At the ML-r2SCAN+rVV10 level, YGeTe (P4/nmm, tetragonal) shows a mean linear thermal expansion at 300 K of 14.4 ppm/K.
According to ML-r²SCAN, paired Ge-on-Sr and Sr-on-Ge antisites in distrontium germanide (Fm-3m, cubic) (charge: 0) has an energy to exchange two nearby atoms of 5.17 eV.
According to ML-r2SCAN with HSE06 band edges, S<sub>P</sub> in ruthenium tetraphosphide (P-1, triclinic) (remark: further charges may be stable) has a transition level above valence band (+1/0) of 1.78 eV.
At the ML-r²SCAN level, In and Pt on each other's sites in SrPtIn2 (Cmcm) (charge: 0) shows an energy to exchange two nearby atoms of 1.54 eV.
According to ML-r2SCAN+rVV10, SrGeP<sub>2</sub> (C2/c, monoclinic) has a hole mass of 1.28 m_e.
At the ML-r²SCAN level, La<sub>15</sub>Y<sub>3</sub>B<sub>2</sub>Mo (P6/mmm, hexagonal) shows a phonon-limited resistivity at 300 K of 240 μΩ cm.
According to ML-r²SCAN, glassy Fe<sub>69</sub>B<sub>19</sub>C<sub>12</sub> (remark: a learned potential made the glass) has a density of 7.16 g/cm³.
According to ML-r²SCAN, dilute-limit Ta incorporation in α-aluminum has a heat of solution from its element of -0.74 eV.
According to ML-r2SCAN+rVV10, Al<sub>4</sub>Sb<sub>3</sub>P (Pmm2, orthorhombic) (remark: without LO-TO splitting) has a highest zone-center phonon of 406 cm⁻¹.
According to ML-r2SCAN+rVV10 with HSE06 band edges, Au(001) on LaInO3(001) (orthorhombic perovskite structure) has an electron barrier of 2.17 eV.
At the ML-r²SCAN level, paired Pb-on-In and In-on-Pb antisites in Pb<sub>4</sub>InTe<sub>5</sub> (I4/mmm, tetragonal) (charge: 0) shows an energy to exchange two nearby atoms of 0.00 eV.
At the ML model of a dielectric-dependent hybrid+SOC level, Ba0.5Sr0.5HfO3/SrZr0.75Sn0.25O3 on KNbO3(001) (remark: this method failed a lab check) shows a hole barrier from the first layer into the second of 0.15 eV.